Calculated results with some random noise added

[approximate r²SCAN] tin dioxide (space group P4₂/mnm), vanadium diffusing interstitially, rutile, 3+ charge state, unpaired electrons: 2: migration barrier (along [0 0 1]) = 0.79 eV
[approximate r2SCAN] Al2O3 (space group C2/m), interstitial Li carrying total charge +1, θ-phase: kinetic barrier to long-range diffusion (along [0 1 0]) = 0.32 eV